Machine-learning estimates, not calculations

According to ML-predicted HSE, the Cr interstitial paired with As replacing O in baddeleyite (ZrO2) has a binding energy Eb (isolated defects minus complex) for As_O¹⁺ + Cr_i²⁺ → (As_O-Cr_i)³⁺ of 0.63 eV.
According to ML-estimated HSE, Li replacing Hf paired with La replacing Hf in monoclinic HfO2 has a binding energy Eb (isolated defects minus complex) for La_Hf¹⁻ + Li_Hf³⁻ → (La_Hf-Li_Hf)⁴⁻ of -0.22 eV.
At the ML-estimated HSE level, O replacing Si paired with Ga replacing Si in 4H-SiC (P6_3mc) shows a binding energy Eb (isolated defects minus complex) for neutral defects of 1.77 eV.